- Al₅Se₉B [Cmc2₁], V_{Al}⁰, Al-rich: ML-r2SCAN energy of formation 4.1 eV
- MoS₃O₉ [Pmn2₁]: ML-HSE06 electronic dielectric constant 3.1
- NiCa [R-3m]: ML-r2SCAN plasma energy ħω_p 3.5 eV
- Cu₂SiS₃ [Cc]: ML-r2SCAN+rVV10 compression modulus 93 GPa
- NbScCa₂O₆ [R3]: ML-r2SCAN+U effective mass of holes 4 m₀
- Bi₃CaO₆ [C2/c]: ML-r2SCAN compression modulus 65 GPa
- AlZnMgRh [Cmmm], Al_Zn–Zn_Al double antisite, charge: 0: ML-r2SCAN E_f (close antisite pair) 0.2 eV
- LaCrSi [Pnma], (101) surface: ML-r2SCAN γ_surf 1.0 J/m2
- In0.9375Ga0.0625As/Hg0.375Mg0.625Se0.8125Te0.1875 on InP(001): ML-HSE06+SOC (remark: this method failed a lab check) valence band offset ΔEv (positive if lower in Hg₀.₃₇₅Mg₀.₆₂₅Se₀.₈₁₂₅Te₀.₁₈₇₅) 0.7 eV
- Bi₃Co₄Zn₉Ta₄N₁₆ [Pm]: ML-r2SCAN shear elastic modulus 47 GPa
- SrGe on H-terminated diamond(001): ML-r2SCAN interface energy E_int 0.7 J/m2
- Sc2ZnIn8AgPd18 [P3m1]: ML-r2SCAN shear elastic modulus 35 GPa
- In₀.₇₅Ga₀.₂₅As/In₀.₄₃₇₅Ga₀.₅₆₂₅As₀.₆₂₅P₀.₃₇₅, (001) orientation, at the in-plane lattice constant of GaAs₀.₄₃₇₅P₀.₅₆₂₅: ML-HSE06+SOC (remark: this method failed a lab check) valence band offset ΔEv (positive if lower in In₀.₄₃₇₅Ga₀.₅₆₂₅As₀.₆₂₅P₀.₃₇₅) 0.3 eV
- Sr₃Ga₄Si₁₄As₃₂Pd₁₆ [P-6m2]: ML-r2SCAN electrical resistivity at 300 K 77 μΩ·cm
- amorphous TiO₂/4H-SiC insulator-semiconductor interface: ML-r2SCAN with hybrid band edges (remark: a learned potential made the glass; this method failed a lab check) conduction band offset (CBO, TiO₂ minus 4H-SiC) -0.4 eV
- Hf2TiS6 [C2/m]: ML-HSEsol static relative permittivity 70
- LiScGeS3 [Cmcm]: ML-r2SCAN predicted energy gap 1.3 eV
- Al₂NiSi [P-3m1]: ML-r2SCAN predicted energy gap 0.0 eV
- AlN (10-10) contacted by Pd₂As: ML-r2SCAN interface energy E_int 2.1 J/m2
- cubic CdSe (110)/GaAs (100) interface: ML-r2SCAN+rVV10 with HSE06 band edges valence band offset ΔEv (positive if lower in GaAs) -0.8 eV
- Sc6Ir5Ag [Immm]: ML-r2SCAN plasma energy ħω_p 3.8 eV
- CaTa₂O₆ (calcium metatantalate) [P-3], Alᵢ: an ML model of the study of a defect (r2SCAN, against HSE06's band edges) (remark: further charges may be stable) defect formation energy E_f (EF at midgap, most favorable chemical potentials) -1.7 eV
- Ni₃Si₂Ge₂ [R-3m]: ML-r2SCAN predicted energy gap 0.0 eV
- InAs/AlAs0.6875Sb0.3125 on InP(001): ML-HSE06+SOC (remark: this method failed a lab check) valence band offset ΔEv (positive if lower in AlAs₀.₆₈₇₅Sb₀.₃₁₂₅) 0.2 eV
- Hf(0001) on Si-ended CoSi(111) (FeSi structure): ML-r2SCAN+rVV10 (remark: this method failed a lab check) interfacial cleavage energy 4.6 J/m2
- As₂Se₃ (diarsenic triselenide) [P2₁/c], Bi_{Se}: ML-r2SCAN+rVV10 with HSE06 band edges (remark: further charges may be stable) (0/-1) defect level above the top of the valence band 1.0 eV
- LiHoS2 [R-3m]: ML-r2SCAN E_f -2.1 eV per atom
- Ca₁₁As₁₂Se₁₁ [Cmmm]: ML-r2SCAN+rVV10 E_f -1.4 eV per atom
- amorphous GaTeS (atomic ratio Ga:Te:S = 11:71:18): an ML model of a learned potential density ρ 5.3 g/cm3
- GaDySi [P-62m]: ML-r2SCAN E_f -0.7 eV per atom
- (100) Al₄Y₃Si₄ surface [Immm]: ML-r2SCAN work function φ 4.0 eV
- Cmcm TiSi2(010) on Pmn21 AgCd2GaS4(100): ML-r2SCAN+rVV10 with HSE06 band edges (remark: this method failed a lab check) n-type SBH 0.4 eV